Estimates from a network trained on simulations for real and hypothetical materials (not simulated directly):

| compound | symmetry | method | N(EF) [per eV per atom] |
|---|---|---|---|
| CaYRh2 intermetallic | P4/mmm, tetragonal | ML-r2SCAN meta-GGA | 0.402 |